Learned estimates of DFT results for materials that may not exist (not first-principles results).

crystal	symmetry	system	theory	remark	result
orthorhombic FeAuSe2	No. 33	point defect Au(i)	ML-hybrid DFT (HSE06)	further charges may be stable	transition level above valence band (+1/0) 1.15 eV
Zr2VNi	P4/mmm	-	ML-DFT (r2SCAN)	-	plasma frequency 2.93 eV
amorphous TaON	-	-	ML-r2SCAN with HSE06's shift	a learned potential made the glass; this method failed a lab check	estimated Tauc gap 3.33 eV
amorphous Tb0.6Si0.4O1.7 on monolayer MoS2	-	-	ML-r2SCAN with hybrid band edges	a learned potential made the glass; this method failed a lab check; 4f levels left out	electron barrier 3.18 eV